Rough figures, taken from calculations and perturbed at random

{"compound": "monoclinic zirconium(IV) oxide", "system": "Mg–Y complex (Mg_Zr–Y_Zr)", "method": "approximate hybrid DFT (HSE06)", "binding energy (positive if they attract) (between neutral defects) [eV]": 0.4}
{"compound": "o-hafnium(IV) oxide", "space_group": "Pca2₁", "system": "Mg–N complex (Mg_Hf–N_O)", "method": "approximate hybrid DFT (HSE06)", "remark": "Mg_Hf–N_O(-1) has rearranged away from the named sites; the host may rearrange around Mg_Hf–N_O(-1)", "binding energy (positive if they attract) (Mg_Hf(-2) + N_O(+1) → Mg_Hf–N_O(-1)) [eV]": 1.05}
{"compound": "germanium", "system": "S–O complex (S_Ge–Oᵢ)", "method": "approximate hybrid DFT (HSE06)", "binding energy (positive if they attract) (S_Ge(+1) + O_i(0) → S_Ge–O_i(+1)) [eV]": 0.45}
{"compound": "molybdenite (moly disulfide)", "space_group": "P6₃/mmc", "system": "N–Se complex (N_S–Se_S)", "method": "approximate hybrid DFT (HSE06)", "binding energy (positive if they attract) (Fermi level at the valence band's top) [eV]": -0.3}